Surrogate-model predictions for real and hypothetical materials (not calculations).

The (10-10) surface of CrPtSbO6 (P-31c) was studied in ML-r²SCAN+U, where its surface energy equals 1.76 J/m^2.
Within ML-r2SCAN, a (010)-oriented surface of Ca₂₀Mn₉Al₄₃Cr₄ intermetallic (P1̄) is found to have an electron work function of 3.44 eV.